Q: What does ML-r2SCAN give for Gd$_2$Ho$_4$Ti$_2$Ge$_4$O$_{21}$ (P1, no. 1) (remark: 4f moments left out)?
A: The log moment slope with log volume is 0.02.

Task: estimate the ML-r2SCAN+U result for FeGa$_2$GeSe$_6$ (C2/c, no. 15).
Answer: log moment slope with log volume 0.19